Estimates from a network trained on simulations for possibly hypothetical materials (not simulated directly):

We ran ML-r2SCAN+rVV10 on a-Ge23Sb16Si15Se46 (remark: a learned potential made the glass) and found that its modulus of elasticity is 24.8 GPa.

We ran ML-r2SCAN+rVV10 on amorphous Ta34Al33La33 oxide (remark: a learned potential made the glass) and found that its modulus of elasticity is 97 GPa.